ML estimates for materials that may not exist.

[ML-r²SCAN] a-Fe47Pd42Zr6B5 (remark: a learned potential made the glass): formation energy per atom = -0.06 eV atom⁻¹
[ML-r²SCAN+rVV10] melt-quenched amorphous Al2O3–Y2O3–SiO2–B2O3 (37.7 mol% Al2O3, 18.9 mol% Y2O3, 36.1 mol% SiO2, 7.4 mol% B2O3) (remark: a learned potential made the glass): formation energy per atom = -3.26 eV atom⁻¹